Formula, Theory, Remark, Work of separation W_sep without relaxation [J/m²]
La3Fe on amorphous SiO2, ML-r2SCAN meta-GGA, a learned potential made the glass, 2.58
Ag3Y on amorphous Al2O3, ML-r2SCAN meta-GGA, a learned potential made the glass, 1.86
GaTa in contact with amorphous SiO2, ML-r2SCAN meta-GGA, a learned potential made the glass, 0.35
SrV in contact with amorphous Al2O3, ML-r2SCAN meta-GGA, a learned potential made the glass, 2.45